Approximate values: calculated results with some random noise added.

For 1L-LaOCl/1L-WSe2, approximate r2SCAN+rVV10 with HSE06 band edges gives the electron barrier from the lower sheet into the upper as about 0.8 eV.
This section concerns 1L-HfS2/1L-WTeS, whose electron barrier from the lower sheet into the upper in approximate r2SCAN+rVV10 with HSE06 band edges is about -0.45 eV.
For reference, the approximate r2SCAN+rVV10 with HSE06 band edges electron barrier from the lower sheet into the upper for BiITe on WSi2N4 is -1.20 eV.
For reference, the approximate r2SCAN+rVV10 with HSE06 band edges electron barrier from the lower sheet into the upper for 1L-MoS2/1L-MgAl2S4 is about -1.24 eV.
The electron barrier from the lower sheet into the upper that approximate r2SCAN+rVV10 with HSE06 band edges assigns to HfSe2 on PtTeSe is about -0.70 eV.
Based on approximate r2SCAN+rVV10 with HSE06 band edges, the electron barrier from the lower sheet into the upper for SnSe2 on ZrNCl is estimated at -0.2 eV.
With approximate r2SCAN+rVV10 with HSE06 band edges, the electron barrier from the lower sheet into the upper for 1L-HfSeS/1L-WSeS is -0.85 eV.
Estimated electron barrier from the lower sheet into the upper for 1L-HfSe2/1L-PtTeSe (approximate r2SCAN+rVV10 with HSE06 band edges): about -0.1 eV.
Entry for 1L-In2Se3-tet/1L-TeO2: approximate r2SCAN+rVV10 with HSE06 band edges electron barrier from the lower sheet into the upper = about -0.73 eV.
In approximate r2SCAN+rVV10 with HSE06 band edges, the electron barrier from the lower sheet into the upper associated with 1L-SnS/1L-SnS2 (remark: unreliable, as it has next to no gap) is 1.18 eV.
Approximate r2SCAN+rVV10 with HSE06 band edges predicts the electron barrier from the lower sheet into the upper for WSSe on ZrS2 to be 1.4 eV.
Q: What is the approximate r2SCAN+rVV10 with HSE06 band edges electron barrier from the lower sheet into the upper for 1L-WSSe/1L-MoSe2? A: about 0.67 eV.
Approximate r2SCAN+rVV10 with HSE06 band edges | 1L-ZrSe2/1L-PtSe2 | electron barrier from the lower sheet into the upper | about -0.81 eV
The short answer is that the approximate r2SCAN+rVV10 with HSE06 band edges electron barrier from the lower sheet into the upper for 1L-GaTe/1L-ZrSe3 is about 0.6 eV.
The electron barrier from the lower sheet into the upper for 1L-InOBr/1L-CH, according to approximate r2SCAN+rVV10 with HSE06 band edges, is about -3.09 eV.
